Within ML-HSE06 + spin-orbit coupling, the InxAl1−xP (x = 0.9375)/In0.3125Ga0.6875As0.25Sb0.75 interface, (001) orientation, at the in-plane lattice constant of InP (remark: this method failed a lab check) is found to have a hole barrier from the first layer into the second of -1.2 eV.
Within ML-r2SCAN+rVV10, amorphous Te0.64Si0.2S0.16 (remark: a learned potential made the glass) is found to have a density of 4.4 g/cm³.
Within ML-DFT (r2SCAN), NiFe5B2(101) [#140] is found to have a work function of 4.4 eV.
Pnma NiGe(001) on Pm-3m RbHgF3(100) was studied in ML-r2SCAN+rVV10 with HSE06 band edges (remark: this method failed a lab check), where its electron barrier equals 0.0 eV.
amorphous Nb0.31Ti0.3Pb0.23Si0.16O1.93 was studied in ML-DFT (r2SCAN) (remark: a learned potential made the glass), where its static dielectric constant equals 21.
Within ML-r2SCAN with HSE06's shift, amorphous Ti0.51Al0.34Hf0.15O1.83 (remark: a learned potential made the glass; this method failed a lab check) is found to have a predicted Tauc gap of 4.2 eV.
Within ML-r2SCAN+rVV10, ZnMg2Te3 [#9] is found to have a hole mass of 0.8 m_e.
FeMnNb [#74] was studied in ML-DFT (r2SCAN), where its plasma frequency equals 2.9 eV.
NbPtSi on InGaAs2(001) was studied in ML-r2SCAN with HSE06 band edges (remark: this method failed a lab check), where its electron barrier equals 0.0 eV.
RuZr2Sc2Y2B11(203) [#6] was studied in ML-DFT (r2SCAN), where its surface energy equals 2.4 J/m2.
the β-Al0.25In0.5Ga1.25O3/β-(AlxGa1−x)2O3 (x = 0.125) interface, (−201) orientation, at the in-plane lattice constant of β-Al0.25In0.25Ga1.5O3 was studied in an ML model of a dielectric-dependent hybrid + spin-orbit coupling (remark: this method failed a lab check), where its electron barrier from the first layer into the second equals 0.1 eV.
Hf3Ti2BTe3Rh3 [#8] was studied in ML-DFT (r2SCAN), where its plasma frequency equals 1.8 eV.